Neural-network predictions for possibly hypothetical materials (not simulated directly):

1. lithium cobalt gold oxide Li2CoAuO4 (space group Amm2): ML-r2SCAN+U hole mass 3.5 m_e
2. palladium gallium telluride PdGa2Te4 (space group I4/m): ML-r2SCAN hole mass 0.66 m_e